Neural-network predictions

* thorium nitride bromide [R-3m], 300 K: ML-r2SCAN+rVV10 90% quantile of the κL-weighted phonon frequency distribution 151 1/cm